Estimates only: a machine-learned model predicted what each named method would give, and no value below is a calculation or measurement. Some random noise has been added.

Based on ML-r2SCAN+rVV10, the work of separation (relaxed, with the impurity staying on whichever surface gives the lower energy) for Sn(100) on W-ended CuAl2-type W2B(001) with Cl at a coverage of 1.10 ML where the two meet (remark: this method has passed no lab check, and failed one on pairs that react) is estimated at about 0.4 J/m2.
If you need the relaxed work of separation for the Ag(111)/B-ended aluminium diboride-type TiB2(0001) interface after the addition of 1.1e15 atoms/cm² of B (remark: not checked against measurements), ML-r2SCAN gives 1.2 J/m2.
For an overlayer of Fe(110) on α-MoB-type MoB(112) with 5.2e14 atoms/cm² of Cl at the buried interface (remark: not checked against measurements), ML-r2SCAN gives the film-substrate work of separation (including relaxation, with the impurity remaining on the surface where it is more stable) as about 0.6 J/m².
The ML-r2SCAN result for the impurity-modified work of separation of the Ag(111)/Ta-ended TaN(0001) (tungsten carbide structure) stack with 3.8e14 atoms/cm² of C between the layers (remark: not checked against measurements) is about 2.4 J/m².
